ML-r²SCAN+rVV10 gives GaSSb (Cm) an energy separation between the two lowest conduction bands of 0.8 eV.